These calculated values have been blurred a little, so none is exact.

The value we adopt for the approximate r²SCAN (Ansatz, relaxing) E_seg per defect of the Ir Σ5(310) GB with B and C interstitials at sites 1 and 2, respectively is -1.3 eV.
The approximate r²SCAN (Ansatz, on a learned potential's structure, coarse mesh) data give the E_seg per defect for the (10-12) ruthenium grain boundary containing an interstitial sulfur impurity in cavity 2 as about -1.33 eV.
For the E_seg per defect of a Σ11(332) grain boundary in Mo with substitutional O at the loose site and substitutional S at the tight site, approximate r²SCAN (VASP, on a learned potential's structure, cutoff ev: 450, grain ang: 14, mesh ang: 45, relaxed ang: 10, semicore: True) yields about -1.92 eV.
System: the Mo Σ13(510) GB with interstitial S at site 1; functional: approximate r2SCAN; E_seg per defect: -3.2 eV.
Density functional theory with approximate r2SCAN puts the E_seg per defect for a Σ9(114) grain boundary in Cu with S for its tight atom at 0.03 eV.
In the case of a Σ9(221) copper grain boundary with carbon in interstices 1 and 3, oxygen substituted at the spacious site and sulfur substituted at the tight site, the E_seg per defect from approximate r²SCAN (Ansatz, on a learned potential's structure, mesh ang: 32) is about -0.82 eV.
Property: E_seg per defect; system: the sulfur-substituted Σ5(210) grain boundary in copper (roomy site); approximate r2SCAN value: -1.6 eV.
Method: approximate HSE06 (Ansatz, on a learned potential's structure, mesh ang: 32); property: E_seg per defect; structure: a Σ17(410) grain boundary in Cu with substitutional O at the loose site; value: -0.8 eV.
For reference, the approximate r²SCAN (Ansatz, relaxing) E_seg per defect for the Cu Σ17(410) GB with interstitial C at site 3 and substitutional S at the small-volume site is about -0.62 eV.
Modelling a (11-22) grain boundary in Ru with C in hole 3 with approximate r2SCAN, one finds that the E_seg per defect is -0.1 eV.
Result for a Ru (10-14) grain boundary with C at interstitial sites 1 and 3 and O at interstitial site 2, approximate r2SCAN level, E_seg per defect: about -1.5 eV.
With approximate LDA (VASP, on a learned potential's structure, mesh ang: 32), the E_seg per defect for a Σ3(111) Rh GB with S inserted in cavity 1 is about -0.23 eV.
Within the approximate r²SCAN (VASP, on a learned potential's structure, mesh ang: 45) approximation, the E_seg per defect for the (10-11) ruthenium grain boundary containing a substitutional oxygen impurity at its compact site takes the value about -1.05 eV.
With exchange and correlation described by approximate r²SCAN (Ansatz, on a learned potential's structure, coarse mesh), the E_seg per defect for a (11-21) grain boundary in Ru with S in hole 1 and S in hole 2 and S for its roomy atom and S for its tight atom is -1.96 eV.
Approximate r2SCAN E_seg per defect for a Σ3 (111) twin boundary in iridium with chlorine replacing the host atom at one spacious site per 2 boundary unit cells: about -2.1 eV.
At the approximate r²SCAN (VASP, on a learned potential's structure, cutoff ev: 450, grain ang: 14, mesh ang: 32, relaxed ang: 10, semicore: True) level, the E_seg per defect for a Σ5(210) grain boundary in Rh with S in hole 1 is -1.94 eV.
The approximate HSE06 (Ansatz, on a learned potential's structure, coarse mesh) value of the E_seg per defect for a Σ5(210) boundary in molybdenum modeled in a 2-fold cell with a roomy-site vacancy plus O and S interstitials at sites 1 and 2 respectively is about -2.52 eV.
The approximate r²SCAN (Ansatz, relaxing) result for the E_seg per defect of a Σ5(310) CSL boundary in W decorated with B at interstice no. 1 is -4.90 eV.
